Q: What does ML-r2SCAN with spin–orbit coupling give for C10H22Br2N2O4 (#2)?
A: The valence spin splitting coefficient α is 0.0000 eV Å.

Task: estimate the ML-r2SCAN with spin–orbit coupling result for Ra2Nd2O5 (#62).
Answer: valence spin splitting coefficient α 0.0000 eV Å

Q: What does ML-r2SCAN with spin–orbit coupling give for sodium orthotellurate (Na6TeO6) (#148)?
A: The valence spin splitting coefficient α is 0.0000 eV Å.

Task: estimate the ML-r2SCAN with spin–orbit coupling result for SrYNaSe3 (#11).
Answer: valence spin splitting coefficient α 0.0000 eV Å

Q: What does ML-r2SCAN with spin–orbit coupling give for AsPO4 (#62)?
A: The valence spin splitting coefficient α is 0.0000 eV Å.

Q: What does ML-r2SCAN with spin–orbit coupling give for Ba2Sr7CaS10 (Pmn21)?
A: The valence spin splitting coefficient α is 0.0623 eV Å.

Q: What does ML-r2SCAN with spin–orbit coupling give for dibarium trisilicate (Ba2Si3O8) (#14)?
A: The valence spin splitting coefficient α is 0.0000 eV Å.

Task: estimate the ML-r2SCAN with spin–orbit coupling result for KNaThS3 (#63).
Answer: valence spin splitting coefficient α 0.0000 eV Å